{"compound": "cubic V3Zn3N (100)", "space_group": "Fd-3m", "method": "ML-r2SCAN meta-GGA", "E_vac − E_F [eV]": 4.01}
{"compound": "P-62m Pd2Si (10-10) contact to Pbcm TlF (100)", "method": "ML-r2SCAN+rVV10 with HSE06 band edges", "remark": "this method failed a lab check", "n-type SBH [eV]": 1.07}
{"compound": "monoclinic La6SbP2Se3", "space_group": "C2/m", "method": "ML-r2SCAN+rVV10", "remark": "without LO-TO splitting", "highest phonon wavenumber at q = 0 (without LO–TO splitting) [1/cm]": 234}
{"compound": "hexagonal Na2Pt3Ga3", "space_group": "P63/mcm", "method": "ML-r2SCAN+rVV10", "formation energy per atom [eV/atom]": -0.52}